Estimates, from a fitted model

# ML-estimated fundamental band gap [eV]; ML-estimated indentation hardness [GPa]
Mg0.61Cd0.39Te, 2.60, 0.98
Cs6SnCBr3N, 2.00, 0.94
Ti1.1CsW0.9O6, 3.17, 5.6
Sr4LiGa5Se12, 2.68, 2.79
Ni0.582Mg0.388Ga1.98O4, 4.01, 12.1
AgSbO2, 2.56, 2.08
Ga1.1Cu1.2Se1.8, 1.61, 3.30
AlTe2GaO, 1.98, 3.30
FeGa2.8Al0.2, 0.40, 6.3
RbGaTe2, 1.70, 1.03
CdReF9, 3.78, 1.52
Sr4Al6SO12, 4.71, 5.7
SrZrTl2Sb2S9, 1.63, 1.20
Na5LiTi6Se27, 1.25, 1.32
RbMn0.95Zn0.05F3, 7.23, 1.64
Rb0.92Cs0.08AuCl4, 2.36, 0.64
Sr2NbFeO6, 2.12, 8.2
Tb5S7, 2.67, 3.76
KGa3S5, 3.50, 2.66
MnH6Br2N2, 4.20, 0.81
CaCu2Se2, 2.04, 1.73
La0.53Y0.47H3, 2.24, 5.2
AgH3O6Se2, 4.03, 1.88
GaAs0.96Bi0.04, 1.13, 6.4
Rh2MnGeC3Se, 1.13, 7.3
Dy3In0.4Ga0.6FeS7, 1.38, 4.11
Ba3Sb0.7P0.3N, 1.04, 2.24
K3AgSi3Te8, 1.50, 1.25
Sr2FeRuO6, 1.13, 9.5
Fe2GeO3F2, 3.33, 4.83
K0.92Cs0.08LaS2, 3.78, 1.72
Pt3Pb5SO14, 2.11, 3.00